{"formula": "La2Zr11Ga9Cu5Pd6", "sg": "#71", "xc": "ML-r²SCAN", "ρλ along the worst axis [×10⁻¹⁶ Ω m²]": 75}
{"formula": "BiRh2GeP", "sg": "#107", "xc": "ML-r²SCAN", "ρλ along the worst axis [×10⁻¹⁶ Ω m²]": 27.2}
{"formula": "Fe2GeAs", "sg": "#14", "xc": "ML-r²SCAN", "ρλ along the worst axis [×10⁻¹⁶ Ω m²]": 56}
{"formula": "Y2Ga9Zn", "sg": "#123", "xc": "ML-r²SCAN", "ρλ along the worst axis [×10⁻¹⁶ Ω m²]": 17.2}
{"formula": "Mg16PdAl12", "sg": "#8", "xc": "ML-r²SCAN", "ρλ along the worst axis [×10⁻¹⁶ Ω m²]": 24.6}
{"formula": "La2YAl", "sg": "#99", "xc": "ML-r²SCAN", "ρλ along the worst axis [×10⁻¹⁶ Ω m²]": 66}
{"formula": "Ca2Rh3CoSi4", "sg": "#115", "xc": "ML-r²SCAN", "ρλ along the worst axis [×10⁻¹⁶ Ω m²]": 27.0}
{"formula": "B4P6Au25", "sg": "#52", "xc": "ML-r²SCAN", "ρλ along the worst axis [×10⁻¹⁶ Ω m²]": 42.5}
{"formula": "Co2Ru4GaGe", "sg": "R-3m", "xc": "ML-r²SCAN", "ρλ along the worst axis [×10⁻¹⁶ Ω m²]": 12.9}
{"formula": "YPd4Zn8", "sg": "#139", "xc": "ML-r²SCAN", "ρλ along the worst axis [×10⁻¹⁶ Ω m²]": 15.7}
{"formula": "UIrGe3", "sg": "I4mm", "xc": "ML-r²SCAN", "ρλ along the worst axis [×10⁻¹⁶ Ω m²]": 42.0}
{"formula": "ScCrCo2Fe2", "sg": "#31", "xc": "ML-r²SCAN", "ρλ along the worst axis [×10⁻¹⁶ Ω m²]": 25.3}